Learned estimates of DFT results for real and hypothetical materials (not first-principles results):

We ran ML-r2SCAN on TlTbF4 (space group P3m1) and found that its optical dielectric constant is 2.90.
We ran ML-PBE0 on Ca3PbTi2Si3O15 (space group C2/c) and found that its optical dielectric constant is 3.66.
When Ba4MgTi4O13 (space group Cmm2) is calculated with ML-HSE06, the optical dielectric constant is 4.63.
When orthorhombic CuTlKCl3 (space group Cmcm, No. 63) is calculated with ML-HSE06, the optical dielectric constant is 3.41.
We ran ML-r²SCAN+U and HSE06 on monoclinic KNiAl2(PO4)3·2H2O (space group C2/c, No. 15) and found that its optical dielectric constant is 2.47.
When Zn2PtSe3O (space group P-3) is calculated with ML-r2SCAN, the optical dielectric constant is 10.5.
We ran ML-HSE06, on the structure from r²SCAN+U on orthorhombic TiNiO3 (space group Pnma, No. 62) and found that its optical dielectric constant is 5.70.
We ran ML-r2SCAN on orthorhombic CaB5O7F3 (space group Cmc2_1, No. 36) and found that its optical dielectric constant is 2.27.
When CdMgO2 (space group I-42d) is calculated with ML-r2SCAN, the electronic part of the relative permittivity at the r²SCAN level is 3.89.
We ran ML-HSE06, on the structure from r²SCAN+U on Tl2SnF4 (space group P4122) and found that its optical dielectric constant is 3.49.
We ran ML-r2SCAN on rhombohedral Zn5Nb2Mg6Se14 (space group R3m, No. 160) and found that its electronic part of the relative permittivity at the r²SCAN level is 7.08.
When monoclinic AlK3O3 (space group C2/m, No. 12) is calculated with ML-r2SCAN, the electronic part of the relative permittivity at the r²SCAN level is 2.58.
We ran ML-r2SCAN on monoclinic YInBr3 (space group P2_1/c, No. 14) and found that its electronic part of the relative permittivity at the r²SCAN level is 4.62.
We ran ML-r2SCAN on triclinic C14H11N5 (space group P-1, No. 2) and found that its optical dielectric constant is 3.10.
We ran ML-r²SCAN and PBEsol+U on orthorhombic ZnCu2SiSe2S2 (space group Fmm2, No. 42) and found that its optical dielectric constant is 8.4.
We ran ML-HSE06 on triclinic C13H14BN3O (space group P1, No. 1) and found that its optical dielectric constant is 2.81.
When RbHfCuB3Se6 (space group P21/c) is calculated with ML-r²SCAN and PBEsol+U, the optical dielectric constant is 6.51.
We ran ML-r2SCAN on Mg2NbN3 (space group C2/m) and found that its electronic part of the relative permittivity at the r²SCAN level is 8.2.
When monoclinic Cd2Si2NP3 (space group C2, No. 5) is calculated with ML-r2SCAN, the electronic part of the relative permittivity at the r²SCAN level is 8.8.
When NiZr2O5 (space group C2/c) is calculated with ML-r²SCAN+U and HSE06, the optical dielectric constant is 4.44.
We ran ML-r2SCAN on tetragonal ordered Mg0.75Zn0.25SnBi2O6 (space group P4/nmm, No. 129) and found that its optical dielectric constant is 5.19.
We ran ML-r2SCAN on K4B3Si3O12I (space group P-43n) and found that its optical dielectric constant is 2.55.
When trigonal Sr3Fe3SbSn2O14 (space group P321, No. 150) is calculated with ML-HSE06, on the structure from r²SCAN+U, the optical dielectric constant is 3.54.
We ran ML-HSE06 on rhombohedral Ra3Ta2O18P4 (space group R3m, No. 160) and found that its optical dielectric constant is 2.89.
When CaLu4Mg2O9 (space group R3) is calculated with ML-HSE06, on the structure from r²SCAN+U, the optical dielectric constant is 3.50.
When hexagonal Be4Zn3O7 (space group P6_3, No. 173) is calculated with ML-r2SCAN, the electronic part of the relative permittivity at the r²SCAN level is 3.42.
We ran ML-r2SCAN on triclinic TiCs4O4 (space group P-1, No. 2) and found that its optical dielectric constant is 3.14.
We ran ML-r²SCAN+U and HSE06 on CoNbF6 (space group I4/m) and found that its optical dielectric constant is 2.28.
We ran ML-HSE06 on Cd(FeF4)2 (space group C2/m) and found that its optical dielectric constant is 2.47.
When CuPtWO6 (space group Pc) is calculated with ML-HSE06, the optical dielectric constant is 6.58.
We ran ML-r2SCAN on monoclinic Al3LaBaO7 (space group P2_1, No. 4) and found that its electronic part of the relative permittivity at the r²SCAN level is 3.14.
When monoclinic K6H2Cl3F (space group C2/m, No. 12) is calculated with ML-r2SCAN, the electronic part of the relative permittivity at the r²SCAN level is 2.29.